Output of a DFT surrogate for real and hypothetical materials:

nickel(111)/TiO2-terminated cubic perovskite-structured barium titanate (001) interface
functional: ML-r2SCAN+rVV10 with HSE06 band edges
n-type Schottky barrier: 0.14 eV

melt-quenched amorphous Te21.5B7.6Ge5.5O65.4
functional: ML-r2SCAN+rVV10
remark: a learned potential made the glass
mass per unit volume: 4.90 g/cm³

Sc8Ti9HfB36 (R-3m)
functional: ML-r2SCAN meta-GGA
bulk modulus B_0: 232 GPa

Im-3m W(100) on Cmcm CaPtO3(001)
functional: ML-r2SCAN+rVV10
remark: this method failed a lab check
W_sep: 4.84 J m-2